Cd_Ag in Al₄Cd₃Ga₃Ag₃Ge₂Se₁₁ [Cm, #8] (growth conditions giving the lowest defect formation energy) was studied in ML-r²SCAN+rVV10 with HSE06 band edges (remark: further charges may be stable), where its E_form (EF at midgap) equals 0.17 eV.